| crystal | symmetry | system | theory | isotopically pure lattice thermal conductivity [W/(m K)] |
|---|---|---|---|---|
| Na2Ba4O5 | P-3m1 | for T = 300 K | ML-r2SCAN+rVV10 | 2.28 |